Estimates for ideal, clean interfaces

Cu(100) (Fm3̄m) on a Rh(100) (Fm3̄m) substrate; ML-estimated r2SCAN+rVV10; work of separation: 4 J/m²